BaAs2 (Pc), O on As's site, in the growth that favours it most | ML-r2SCAN+rVV10 with HSE06 band edges (remark: further charges may be stable) | defect formation energy of the +1 charge state for E_F at the valence band edge: 1.6 eV
BaAgSF (P4/nmm), vacancy on the sulfur sublattice, in the growth that favours it most | ML-r2SCAN with HSE06 band edges (remark: further charges may be stable) | defect formation energy of the +1 charge state for E_F at the valence band edge: 1.1 eV
YCuSe₂ (C2/m), substitutional oxygen on the selenium site, in the growth that favours it most | ML-r2SCAN with HSE06 band edges (remark: further charges may be stable) | defect formation energy of the +1 charge state for E_F at the valence band edge: 2.0 eV
SiC (carborundum) (P6₃mc), substitutional arsenic on the silicon site, in the growth that favours it most | ML-r2SCAN with HSE06 band edges (remark: further charges may be stable) | defect formation energy of the +1 charge state for E_F at the valence band edge: 0.1 eV
GeSb4S7 (P21/m), Y on Sb's site, in the growth that favours it most | ML-r2SCAN+rVV10 with HSE06 band edges (remark: further charges may be stable) | defect formation energy of the +1 charge state for E_F at the valence band edge: 0.5 eV
B3 magnesium telluride, substitutional aluminum on the magnesium site, in the growth that favours it most | ML-r2SCAN+rVV10 with HSE06 band edges (remark: further charges may be stable) | defect formation energy of the +1 charge state for E_F at the valence band edge: -1.6 eV
SiPoO4 (I41/amd), interstitial Po, in the growth that favours it most | ML-r2SCAN with HSE06 band edges (remark: further charges may be stable) | defect formation energy of the +1 charge state for E_F at the valence band edge: 3.6 eV
InZrSbO6 (P6322), Mo on In's site, in the growth that favours it most | ML-r2SCAN with HSE06 band edges (remark: further charges may be stable) | defect formation energy of the +1 charge state for E_F at the valence band edge: -2.0 eV
Bi₃O₂S₃ (I4/mmm), substitutional nitrogen on the oxygen site, in the growth that favours it most | ML-r2SCAN+rVV10 with HSE06 band edges (remark: further charges may be stable) | defect formation energy of the +1 charge state for E_F at the valence band edge: 3.3 eV
Be₂GeSiAs₄ (I4̄), substitutional potassium on the beryllium site, in the growth that favours it most | ML-r2SCAN with HSE06 band edges (remark: further charges may be stable) | defect formation energy of the +1 charge state for E_F at the valence band edge: 3.7 eV
InS (indium(II) sulfide) (R3m), hydrogen at an interstitial site, in the growth that favours it most | ML-r2SCAN+rVV10 with HSE06 band edges (remark: further charges may be stable) | defect formation energy of the +1 charge state for E_F at the valence band edge: 0.7 eV
AgCuGa₂O₄ (P6̄m2), substitutional fluorine on the oxygen site, in the growth that favours it most | ML-r2SCAN with HSE06 band edges (remark: further charges may be stable) | defect formation energy of the +1 charge state for E_F at the valence band edge: 0.3 eV
CaTiTeO₆ (P312), substitutional fluorine on the oxygen site, in the growth that favours it most | ML-r2SCAN with HSE06 band edges (remark: further charges may be stable) | defect formation energy of the +1 charge state for E_F at the valence band edge: -1.9 eV
Cu2ZnGeS4 (Pmn21), interstitial H, in the growth that favours it most | ML-r2SCAN with HSE06 band edges (remark: further charges may be stable) | defect formation energy of the +1 charge state for E_F at the valence band edge: 1.1 eV
CdAl₂Te₄ (I4̄), substitutional indium on the cadmium site, in the growth that favours it most | ML-r2SCAN+rVV10 with HSE06 band edges (remark: further charges may be stable) | defect formation energy of the +1 charge state for E_F at the valence band edge: -1.1 eV
Ba₂HfIrO₆ (Cmmm), oxygen self-interstitial, in the growth that favours it most | ML-r2SCAN with HSE06 band edges (remark: further charges may be stable) | defect formation energy of the +1 charge state for E_F at the valence band edge: 2.2 eV
Al₂SiO₅ (P1̄), substitutional vanadium on the aluminum site, in the growth that favours it most | ML-r2SCAN with HSE06 band edges (remark: further charges may be stable) | defect formation energy of the +1 charge state for E_F at the valence band edge: -2.3 eV
InTe (indium(II) telluride) (F4̄3m), antisite indium on the tellurium sublattice, in the growth that favours it most | ML-r2SCAN+rVV10 with HSE06 band edges (remark: further charges may be stable) | defect formation energy of the +1 charge state for E_F at the valence band edge: 1.0 eV
Ca₂TiO₄ (P2₁/c), substitutional chlorine on the oxygen site, in the growth that favours it most | ML-r2SCAN with HSE06 band edges (remark: further charges may be stable) | defect formation energy of the +1 charge state for E_F at the valence band edge: -2.2 eV
LiTa3O8 (C2/c), N on O's site, in the growth that favours it most | ML-r2SCAN with HSE06 band edges (remark: further charges may be stable) | defect formation energy of the +1 charge state for E_F at the valence band edge: 0.8 eV
BaAg₂GeSe₄ (I222), hydrogen at an interstitial site, in the growth that favours it most | ML-r2SCAN+rVV10 with HSE06 band edges (remark: further charges may be stable) | defect formation energy of the +1 charge state for E_F at the valence band edge: 1.8 eV
BaMg₂WN₄ (P3₁21), substitutional osmium on the magnesium site, in the growth that favours it most | ML-r2SCAN with HSE06 band edges (remark: further charges may be stable) | defect formation energy of the +1 charge state for E_F at the valence band edge: 0.7 eV
BaSnF₆ (barium hexafluorostannate) (R3̄), substitutional nickel on the tin site, in the growth that favours it most | ML-r2SCAN with HSE06 band edges (remark: further charges may be stable) | defect formation energy of the +1 charge state for E_F at the valence band edge: -0.2 eV
Ba₂SiSe₄ (P2₁/m), substitutional gallium on the silicon site, in the growth that favours it most | ML-r2SCAN+rVV10 with HSE06 band edges (remark: further charges may be stable) | defect formation energy of the +1 charge state for E_F at the valence band edge: 0.2 eV
ScV3O9 (C2/c), Mg on Sc's site, in the growth that favours it most | ML-r2SCAN with HSE06 band edges (remark: further charges may be stable) | defect formation energy of the +1 charge state for E_F at the valence band edge: 1.3 eV
Si₂SnGeO₈ (P2₁), oxygen self-interstitial, in the growth that favours it most | ML-r2SCAN with HSE06 band edges (remark: further charges may be stable) | defect formation energy of the +1 charge state for E_F at the valence band edge: 2.3 eV
FeGe₄P₄ (I2₁2₁2₁), substitutional sulfur on the phosphorus site, in the growth that favours it most | ML-r2SCAN with HSE06 band edges (remark: further charges may be stable) | defect formation energy of the +1 charge state for E_F at the valence band edge: 0.0 eV
Zn₃O(SO₄)₂ (zinc oxysulphate) (P2₁/m), substitutional selenium on the oxygen site, in the growth that favours it most | ML-r2SCAN with HSE06 band edges (remark: further charges may be stable) | defect formation energy of the +1 charge state for E_F at the valence band edge: 0.3 eV
AgMg₂InSe₄ (I4̄2m), substitutional zinc on the indium site, in the growth that favours it most | ML-r2SCAN+rVV10 with HSE06 band edges (remark: further charges may be stable) | defect formation energy of the +1 charge state for E_F at the valence band edge: 1.4 eV
Sr₂Ge₂As₃P (C2), hydrogen at an interstitial site, in the growth that favours it most | ML-r2SCAN+rVV10 with HSE06 band edges (remark: further charges may be stable) | defect formation energy of the +1 charge state for E_F at the valence band edge: 0.9 eV
Sr₂Y₂Se₅ (Pnnm), antisite selenium on the strontium sublattice, in the growth that favours it most | ML-r2SCAN+rVV10 with HSE06 band edges (remark: further charges may be stable) | defect formation energy of the +1 charge state for E_F at the valence band edge: 1.1 eV
CaInF5 (C2/c), Gd on Ca's site, in the growth that favours it most | ML-r2SCAN with HSE06 band edges (remark: further charges may be stable) | defect formation energy of the +1 charge state for E_F at the valence band edge: -4.9 eV